Learned estimates of DFT results for known or invented materials

We ran ML-RPBE on the (101) surface of PdAl (space group P4/mmm) and found that its RPBE adsorption energy of CH₃ is 0.9 eV.
We ran ML-RPBE on the (011̄5) surface of Pu-Al compound Pu₂Al₁₇ (space group R3̄m) and found that its energy of hydrogen adsorption with the revised Perdew–Burke–Ernzerhof (RPBE) functional is -0.1 eV.
When the (100) surface of GeNiPtSi (space group P4mm) is calculated with ML-BEEF-vdW, on RPBE's structures, the H adsorption energy (BEEF-vdW) is -0.3 eV.
We ran an ML model of the study of adsorption in HSE06+D4 (starting from r²SCAN's structures) on the (011) surface of ordered Ba₀.₅Sr₀.₅O (space group Pnma) and found that its energy change on fluorine adsorption using the HSE06 hybrid functional with Grimme's D4 dispersion is -0.2 eV.
When the (512̄) surface of calcium zinc germanide Ca₂ZnGe₂ (space group C2/m) is calculated with an ML model of the study of adsorption in HSE06 (starting from r²SCAN's structures), the DFT-HSE06 adsorption energy of atomic carbon is 3.4 eV.
We ran ML-RPBE on the (100) surface of ordered In₀.₂₅Al₀.₇₅P (space group P4̄3m) and found that its RPBE adsorption energy of CO is -0.2 eV.
We ran an ML model of the study of adsorption in HSE06+D4 (starting from r²SCAN's structures) on the (010) surface of Sc4As3 (space group Cmcm) and found that its energy change on hydrogen adsorption using the HSE06 hybrid functional with Grimme's D4 dispersion is -1.0 eV.
We ran ML-RPBE on the (01-12) surface of LiAlSiO4 (space group R3) and found that its energy of carbon adsorption with the revised Perdew–Burke–Ernzerhof (RPBE) functional is 4.4 eV.